Approximate values from a learned model for materials that may not exist (not simulated directly):

## Ni2AgF12 (space group P-1)
ML-r2SCAN+rVV10 results
conduction-band effective mass: 3.8 m0

## Cu3VSb4 (space group P-43m)
ML-r2SCAN results
remark: without LO-TO splitting
highest-frequency Γ mode without LO–TO splitting: 254 cm⁻¹

## Pb3MoO6 (space group Cmc21)
ML-r2SCAN+U results
bulk modulus B_0: 31.7 GPa

## BaCu2Sn2Te3Ir3 (space group I4/m)
ML-r2SCAN results
unscreened plasma frequency: 2.39 eV

## LuAgF4 (space group I41/amd)
ML-HSE06 results
estimated band gap E_g: 4.56 eV

## Pt (111) coating on Sc-terminated ScB2 (0001)
ML-r2SCAN+rVV10 results
remark: this method failed a lab check
reversible work per unit area to separate the interface into two free surfaces: 5.53 J/m^2

## SrGaSb (space group Pnma)
ML-HSE06 results
estimated band gap E_g: 0.00 eV

## AgCu4P3O12 (space group P-42m)
ML-HSE06 results
estimated band gap E_g: 2.93 eV

## Pd2Si on InGaAs2(001)
ML-r2SCAN results
interfacial energy: 0.94 J/m^2

## Hf4SbPdRh6 (space group Pmm2), (111) surface
an ML model of the study of adsorption in HSE06+D4 (starting from r2SCAN's structures) results
sulfur adsorption energy E_ads at the HSE06-D4 level: -2.67 eV

## LaN0.14O1.29 on GaN
ML-r2SCAN with hybrid band edges results
remark: a learned potential made the glass; this method failed a lab check
conduction band offset (barrier for electrons): 1.16 eV

## Ca2Bi2Se5 (space group P-3m1)
ML-r2SCAN+rVV10 results
shear modulus G: 23.3 GPa

## trigonal Nd2O3 (0001)/cubic RbCl (100)
ML-r2SCAN+rVV10 with HSE06 band edges results
remark: 4f levels left out
VBO (Nd2O3 relative to RbCl): 1.25 eV

## BaS2C2N2 (space group C2/c)
ML-r2SCAN results
effective mass of a hole (m*_h): 4.3 m0

## Pb3B2O6 (space group P-1)
ML-HSE06 results
high-frequency dielectric constant: 4.07

## Y4ZnGa3 (space group P-1)
ML-r2SCAN results
unscreened plasma frequency: 2.29 eV